# Predictions of a model fitted to DFT for known or invented materials (not calculations)

[ML-r²SCAN with HSE06's shift] a-La₃₆B₄O₆₀ (remark: a learned potential made the glass; this method failed a lab check): predicted Tauc gap = 4.97 eV
[ML-r2SCAN] amorphous SiO2/HfO2 with an oxide layer of 75% Dy and 25% Ra (remark: a learned potential made the glass; this method failed a lab check; the HfO2 is largely crystalline): threshold shift = -0.604 V
[ML-r2SCAN] a-SiO₂ with an AgIn overlayer (remark: a learned potential made the glass): unrelaxed work of separation = 0.04 J/m²
[ML-r2SCAN] Ca3Y3AgS8 (P2221): shear modulus = 34.9 GPa
[ML-HSE06] SrAs₂O₆(010) surface (No. 15), from the bulk band edges: ionization energy = 9.38 eV
[ML-r2SCAN] Ga₂PtNb (No. 123): plasma frequency = 5.19 eV
[ML-r²SCAN+rVV10] GaInZnTe₂S₂ (No. 5) (remark: without LO-TO splitting): highest zone-center phonon = 322 cm⁻¹
[ML-HSE06] AgIrHoO6 (P-31c) (remark: 4f levels left out): predicted band gap = 0.05 eV
[ML-r²SCAN+U] CoVSr₅NaB₂O₁₃ (No. 8), Na–V antisite pair, charge: 0: energy to exchange two nearby atoms = 3.00 eV
[ML-r2SCAN] Mo₈WNb₃ (No. 71): predicted band gap = 0.00 eV
[ML-r²SCAN+rVV10 with HSE06 band edges] LuHSe₂O₆ (No. 9), vacant O site (remark: further charges may be stable): transition level above valence band (+1/0) = 2.21 eV
[ML-r²SCAN+rVV10 with HSE06 band edges] Pd (111)/Cu₂O (111) interface: electron barrier = 1.14 eV
[ML-r2SCAN] FeTaTe2 (Pmna), (010) surface: work function = 4.38 eV
[an ML model of a dielectric-dependent hybrid with spin–orbit coupling] β-AlGaO₃/β-Ga₀.₅Al₁.₅O₃ interface, (2̄01) orientation, at the in-plane lattice constant of β-Al₀.₇₅In₀.₅Ga₀.₇₅O₃ (remark: this method failed a lab check): hole barrier from the first layer into the second = 0.19 eV
[ML-HSE06 with spin–orbit coupling] GaAs/In₀.₀₆₂₅Al₀.₆₂₅Ga₀.₃₁₂₅As interface, (001) orientation, at the in-plane lattice constant of GaAs (remark: this method failed a lab check): hole barrier from the first layer into the second = 0.33 eV
[ML-r²SCAN+rVV10] Zn₂CdS₃ (No. 43): static dielectric constant = 8.7
[ML-r2SCAN] ZnInHfN3 (P21): hole mass = 1.60 m_e
[ML-r²SCAN+rVV10 with HSE06 band edges] I4/mmm Mn₂Au (001)/F4̄3m GaP (110) interface (remark: this method failed a lab check): electron barrier = 1.33 eV
[ML-r2SCAN] Zr₂CaN₃(101̄0) surface (No. 193): surface energy = 1.62 J/m²
[ML-r²SCAN with HSE06's shift] a-Si₁₉.₁Al₁₇.₇O₆₀N₃.₂ (remark: a learned potential made the glass; this method failed a lab check): predicted Tauc gap = 6.12 eV
[ML-r²SCAN+rVV10] a-Hf₃₅.₄Zr₃.₁O₃₀.₈N₃₀.₈ (remark: a learned potential made the glass): Young's modulus = 166 GPa
[ML-r²SCAN+rVV10 with HSE06 band edges] P4/nmm LaOF (101) with a Fd3̄m Mg₂GeO₄ (111) overlayer: valence offset (film less substrate) = -0.74 eV
[ML-r²SCAN+rVV10] C7H12CuN5S3 (P21/m): electron effective mass = 3.8 electron masses
[ML-PBEsol] KAsSe₂ (No. 2): predicted band gap = 1.13 eV